Output of a DFT surrogate for known or invented materials (not first-principles results):

formula; theory; remark; formation energy [eV/atom]
amorphous C73H17Si7O3 at 2.649 g/cm³; ML-r²SCAN+rVV10; a learned potential made the glass; 0.31
a-Fe86Ta5B9; ML-r2SCAN meta-GGA; a learned potential made the glass; 0.10